Calculated results with some random noise added

| crystal | space group | system | theory | remark | result |
|---|---|---|---|---|---|
| α-Al2O3 | R-3c | complex of a Ge atom occupying an Al site and a Ge atom occupying an Al site | approximate HSE06 | some electrons of Ge_Al–Ge_Al(-4) may be the host's own | ε(-2/-4) referenced to the valence band edge 7.36 eV |
| monoclinic HfO2 | P21/c | In on Hf's site next to La on Hf's site | approximate HSE06 | the host may rearrange around In_Hf–La_Hf(+2); the host may rearrange around In_Hf–La_Hf(+1); a lower state of In_Hf–La_Hf(+1) may be missing | transition level for +2/+1 relative to the VBM 1.11 eV |